ML-r2SCAN predicts that Sr<sub>2</sub>Rh<sub>4</sub>AlSb<sub>3</sub> (P-4m2, #115) has a rms Fermi velocity of 4.20 ×10⁵ m/s.

ML-r²SCAN+rVV10 predicts that Cs<sub>4</sub>Tl<sub>2</sub>TcI<sub>10</sub> (C2, #5) has a formation energy with spin-orbit coupling of -1.01 eV/atom.

ML-r2SCAN gives RuAl<sub>2</sub>Sn<sub>4</sub> (Cmcm, #63) a lead of parallel spins over the best other order of -2 meV per magnetic atom.

ML-r²SCAN+rVV10 gives Y<sub>5</sub>As<sub>4</sub>N (I4, #79) a volume of 23.0 Å³/atom.